Rough figures, taken from calculations and perturbed at random

With approximate HSE06, we obtain for Ca on the Hf sublattice immediately neighbouring the Sn_Hf substitutional defect in monoclinic HfO2 (remark: the host may rearrange around Ca_Hf–Sn_Hf(0); the host may rearrange around Ca_Hf(0)) a binding energy (Fermi level at the host's own trapped hole's level) of 0.1 eV.

Calculations on C on Al's site next to Ge on Al's site in sapphire (Al2O3) with approximate HSE06 (remark: C_Al–Ge_Al(-2) has rearranged away from the named sites; the host may rearrange around C_Al–Ge_Al(-2)) yield a binding energy for C_Al(-1) + Ge_Al(-1) → C_Al–Ge_Al(-2) of 1.77 eV.